Surrogate-model predictions

formula & method & remark & work of separation [J/m²] \\
\hline
P63mc GaN(11-20) on Pcca BiGaO3(010) & ML-estimated r2SCAN+rVV10 & - & 0.7 \\
F-43m BAs(100) on Cmcm CaSO4(010) & ML-estimated r2SCAN+rVV10 & - & 0.3 \\
rutile-type RuO2(110) on top of anti-Ruddlesden-Popper Na4OI2(001) & ML-estimated r2SCAN+rVV10 & this method failed a lab check: work of separation & 0.6 \\
tetragonal In2S3(001) on top of TiO2(112) [I4_1/amd] & ML-estimated r2SCAN+rVV10 & - & 0.7 \\
Pnna SnWO4(010) on F-43m ZnS(110) & ML-estimated r2SCAN+rVV10 & - & 0.4 \\
orthorhombic Cr3C2(001) on top of cubic PbS(100) & ML-estimated r2SCAN+rVV10 & this method failed a lab check: work of separation & 2.4 \\
rhombohedral Bi(0001) on top of monoclinic HfTe3(001) & ML-estimated r2SCAN+rVV10 & - & 0.4 \\
P21/c Pd7Se2(001) on P63/mmc Zr(0001) & ML-estimated r2SCAN+rVV10 & - & 4.2 \\
trigonal MgBe2N2(10-11) on top of orthorhombic Sr3As4(110) & ML-estimated r2SCAN+rVV10 & - & 0.5 \\
hexagonal Ti(0001) on top of rhombohedral As(0001) & ML-estimated r2SCAN+rVV10 & - & 2.4 \\
hexagonal TiSe(10-10) on top of cubic LaPd3(100) & ML-estimated r2SCAN+rVV10 & - & 2.1 \\
tetragonal MnAl(001) on top of MgCu2-type ZrW2(100) & ML-estimated r2SCAN+rVV10 & - & 4.7 \\
P6/mmm LaZn5(11-21) on P21/c ZrO2(11-1) & ML-estimated r2SCAN+rVV10 & this method failed a lab check: work of separation & 1.2 \\
P6222 NbGe2(0001) on P63/mmc LiNbO2(0001) & ML-estimated r2SCAN+rVV10 & this method failed a lab check: work of separation & 1 \\
orthorhombic Cu3Sn(021) on top of hexagonal LaCu2(10-11) & ML-estimated r2SCAN+rVV10 & - & 2.4 \\
P63/mmc La(0001) on R-3m CaCN2(01-12) & ML-estimated r2SCAN+rVV10 & this method failed a lab check: work of separation & 0.8 \\
cubic YMg(111) on top of trigonal Mg4Ta2O9(0001) & ML-estimated r2SCAN+rVV10 & this method failed a lab check: work of separation & 2.2 \\
R32 Ni3S2(01-12) on P-6m2 WC(11-20) & ML-estimated r2SCAN+rVV10 & - & 3.9 \\
PbFCl-type LaSF(001) on top of orthorhombic CaZrO3(010) & ML-estimated r2SCAN+rVV10 & - & 1.2 \\
hexagonal MoTe2(0001) on top of rhombohedral TlBiS2(10-11) & ML-estimated r2SCAN+rVV10 & - & 0.3 \\
face-centered cubic Al(110) on top of full-Heusler Co2FeAl(111) & ML-estimated r2SCAN+rVV10 & - & 4.4 \\
rhombohedral MgAl2Se4(0001) on top of rhombohedral NaHoS2(0001) & ML-estimated r2SCAN+rVV10 & - & 0.2 \\
cubic GaSb(100) on top of cubic SrSe(100) & ML-estimated r2SCAN+rVV10 & - & 0.6 \\
trigonal SiO2(10-10) on top of orthorhombic Sr2Ge(100) & ML-estimated r2SCAN+rVV10 & - & 2.4 \\